ML-r2SCAN+rVV10 with HSE06 band edges gives I on Te's site in Cd5Te4S (space group Imm2) (remark: further charges may be stable) a charge-state transition level (+1/0) referenced to the VBM of 1.37 eV.
ML-DFT-HSE06 predicts that O vacancy in SrGd2O4 (space group C2/m) (remark: further charges may be stable) has a charge-state transition level (+1/0) referenced to the VBM of 4.10 eV.
ML-r2SCAN+rVV10 with HSE06 band edges predicts that Ga on Mg's site in Mg3As2 (space group P-3m1) (remark: further charges may be stable) has a charge-state transition level (+1/0) referenced to the VBM of 1.20 eV.
ML-r2SCAN with HSE06 band edges gives a vacancy on the oxygen sublattice in thallium neodymium oxide TlNdO3 (space group #73) (remark: further charges may be stable; 4f levels left out) a charge-state transition level (+1/0) referenced to the VBM of 1.85 eV.
ML-r2SCAN+rVV10 with HSE06 band edges predicts that Sb on Te's site in Cu2GaAlTe4 (space group I-4) (remark: further charges may be stable) has a charge-state transition level (+1/0) referenced to the VBM of 0.01 eV.
ML-r2SCAN+rVV10 with HSE06 band edges predicts that a substitutional carbon impurity at the phosphorus site in strontium phosphide Sr5P8 (space group #12) (remark: further charges may be stable) has a charge-state transition level (+1/0) referenced to the VBM of 0.44 eV.
ML-r2SCAN with HSE06 band edges gives a vacancy on the yttrium sublattice in yttrium gallium nitride Y3GaN4 (space group #8) (remark: further charges may be stable) a charge-state transition level (+1/0) referenced to the VBM of 1.12 eV.
ML-DD-RSH-CAM gives antisite arsenic on the barium sublattice in barium cadmium arsenide Ba2Cd2As3 (space group #12) (remark: further charges may be stable) a charge-state transition level (+1/0) referenced to the VBM of 0.29 eV.
ML-DFT-HSE06 gives a substitutional silicon impurity at the boron site in B4S7Sr (space group #31) (remark: further charges may be stable) a charge-state transition level (+1/0) referenced to the VBM of 2.82 eV.
ML-DFT-HSE06 predicts that a substitutional zirconium impurity at the hafnium site in ordered Hf0.5Ti0.5O2 (space group #13) (remark: further charges may be stable) has a charge-state transition level (+1/0) referenced to the VBM of 0.53 eV.
ML-r2SCAN with HSE06 band edges predicts that interstitial Ag in Na2Al5Zn4Ag3O14 (space group Cm) (remark: further charges may be stable) has a charge-state transition level (+1/0) referenced to the VBM of 2.44 eV.
ML-DFT-HSE06 predicts that a substitutional bromine impurity at the oxygen site in bixbyite-type bismuth oxide (remark: further charges may be stable) has a charge-state transition level (+1/0) referenced to the VBM of 2.75 eV.
ML-r2SCAN with HSE06 band edges gives a vacancy on the nitrogen sublattice in yttrium indium nitride Y4InN5 (space group #166) (remark: further charges may be stable) a charge-state transition level (+1/0) referenced to the VBM of 1.75 eV.
ML-r2SCAN+rVV10 with HSE06 band edges gives a vacancy on the oxygen sublattice in orthorhombic antiperovskite Ba3GeO (remark: further charges may be stable) a charge-state transition level (+1/0) referenced to the VBM of 0.43 eV.
ML-DFT-HSE06 gives Zn on Cs's site in CsTlTe5 (space group Cmcm) (remark: further charges may be stable) a charge-state transition level (+1/0) referenced to the VBM of 0.44 eV.
ML-DFT-HSE06 predicts that a substitutional oxygen impurity at the arsenic site in barium magnesium arsenide BaMg5As4 (space group #164) (remark: further charges may be stable) has a charge-state transition level (+1/0) referenced to the VBM of 1.37 eV.
ML-DFT-HSE06 gives a substitutional europium impurity at the manganese site in manganese hafnium titanium oxide Mn3HfTi2O9 (space group #25) (remark: further charges may be stable) a charge-state transition level (+1/0) referenced to the VBM of 1.81 eV.
ML-DFT-HSE06 predicts that a beryllium self-interstitial in BeCd3Se2Te4Zn2 (space group #5) (remark: further charges may be stable) has a charge-state transition level (+1/0) referenced to the VBM of 1.75 eV.
ML-DD-RSH-CAM gives a substitutional fluorine impurity at the tellurium site in potassium tellurite (space group #147) (remark: further charges may be stable) a charge-state transition level (+1/0) referenced to the VBM of 3.13 eV.
ML-DFT-HSE06 predicts that antisite manganese on the silver sublattice in silver manganese indium selenide AgMn2InSe4 (space group #121) (remark: further charges may be stable) has a charge-state transition level (+1/0) referenced to the VBM of 1.79 eV.
ML-DFT-HSE06 predicts that a substitutional lutetium impurity at the strontium site in tetragonal MoO6Sr2Zn (remark: further charges may be stable) has a charge-state transition level (+1/0) referenced to the VBM of 3.05 eV.
ML-r2SCAN with HSE06 band edges gives a vacancy on the oxygen sublattice in erbium gallium oxide ErGaO3 (space group #148) (remark: further charges may be stable; 4f levels left out) a charge-state transition level (+1/0) referenced to the VBM of 3.57 eV.
ML-DFT-HSE06 predicts that an interstitial hydrogen atom in bismuth magnesium selenide Bi2MgSe4 (space group #227) (remark: further charges may be stable) has a charge-state transition level (+1/0) referenced to the VBM of 1.36 eV.
ML-DFT-HSE06 gives a rubidium self-interstitial in As2BRb3 (space group #122) (remark: further charges may be stable) a charge-state transition level (+1/0) referenced to the VBM of 1.91 eV.